Estimates for ideal, clean interfaces

Formula & Method & Remark & Work of separation [J/m²] \\
\hline
P21/m ZrTe3(10-1) on Fm-3m Rh(111) & surrogate r²SCAN+rVV10 & - & 2.19 \\
RuP2(001) [Pnnm]/LiNbO2(0001) [P63/mmc] & surrogate r²SCAN+rVV10 & - & 1.04 \\
RbTmO2(0001) [R-3m]/MgV2O6(001) [C2/m] & surrogate r²SCAN+rVV10 & - & 0.33 \\
SrPd2(111) [Fd-3m]/CaZn2As2(0001) [P-3m1] & surrogate r²SCAN+rVV10 & this method failed a lab check: work of separation & 1.48 \\
R-3m Ti5Al2C3(0001) on Fm-3m Pt(100) & surrogate r²SCAN+rVV10 & - & 6.27 \\
V3Sb(110) [Pm-3n]/BaGeF6(01-12) [R-3m] & surrogate r²SCAN+rVV10 & this method failed a lab check: work of separation & 1.58 \\
Mg3Sb2(0001) [P-3m1]/MgAl2C2(0001) [P-3m1] & surrogate r²SCAN+rVV10 & - & 1.06 \\
ScPd3(100) [Pm-3m]/IrAs3(100) [Im-3] & surrogate r²SCAN+rVV10 & this method failed a lab check: work of separation & 2.55 \\
Cr3Si(111) [Pm-3n]/CaTe(100) [Fm-3m] & surrogate r²SCAN+rVV10 & this method failed a lab check: work of separation & 1.29 \\
Mo(111) [Im-3m]/MgB2(10-11) [P6/mmm] & surrogate r²SCAN+rVV10 & - & 3.38 \\
Pt2Si(100) [I4/mmm]/Zr(0001) [P63/mmc] & surrogate r²SCAN+rVV10 & - & 4.27 \\
Sc2Se3(001) [Fddd]/Mg2Si(110) [Fm-3m] & surrogate r²SCAN+rVV10 & - & 0.79 \\
Al(001)/MgB-terminated aluminium diboride-type MgB2(10−14) interface & surrogate r²SCAN+rVV10 & this method has passed no lab check, and failed one on pairs that react & 1.97 \\
Nb6C5(11-1) [C2/m]/Ta2C(0001) [P-3m1] & surrogate r²SCAN+rVV10 & - & 4.25 \\
Hf3Al3C5(0001) [P63/mmc]/ZrO2(111) [Fm-3m] & surrogate r²SCAN+rVV10 & this method failed a lab check: work of separation & 2.44 \\
Mo(111) [Im-3m]/LaMg(110) [Pm-3m] & surrogate r²SCAN+rVV10 & - & 2.92 \\
Mn2Au(110) [I4/mmm]/MgAg(111) [Pm-3m] & surrogate r²SCAN+rVV10 & - & 2.08 \\
Fd-3m Bi2Ir2O7(110) on Fm-3m Rb2PtCl6(110) & surrogate r²SCAN+rVV10 & this method failed a lab check: work of separation & 0.78 \\
PdAs2(110) [Pa-3]/PtGe2(010) [Pnnm] & surrogate r²SCAN+rVV10 & - & 1.95 \\
TmAu(111) [Pm-3m]/ThN(100) [Fm-3m] & surrogate r²SCAN+rVV10 & - & 1.99 \\
MgSiN2(010) [Pna21]/GaN(10-10) [P63mc] & surrogate r²SCAN+rVV10 & - & 1.99 \\
Pd(111) on Ga2O3(010) (β-gallia structure) & surrogate r²SCAN+rVV10 & this method failed a lab check: a work of adhesion's change between two substrates & 1.82 \\
TiB2(10-12) [P6/mmm]/MnPt(110) [P4/mmm] & surrogate r²SCAN+rVV10 & - & 3.96 \\
La(001)/ZrO2(210) (polar orthorhombic hafnia type) interface & surrogate r²SCAN+rVV10 & this method failed a lab check: a work of adhesion's change between two substrates & 1.66 \\